Estimates for ideal, clean interfaces

When a film of Pd(100) on ZrB2(11-20) is calculated with estimated r²SCAN+rVV10, the W_sep is 4.54 J m-2. When a film of TaSi2(10-11) on PtS(101) is calculated with estimated r²SCAN+rVV10 (remark: this method failed a lab check: work of separation), the W_sep is 2.53 J m-2.